{"compound": "cubic Cu2PdZr3", "space_group": "Fd-3m, no. 227", "method": "ML-r2SCAN", "Fermi-level spin polarization magnitude [%]": 8}